Machine-learning estimates, not calculations

crystal & space group & system & theory & remark & transition level above valence band (+3/+2) [eV] \\
\hline
monoclinic HfO2 & #14 & Cu–Li complex (Cu_i–Li_i) & estimated DFT-HSE06 & shallow levels aren't counted & 2.11 \\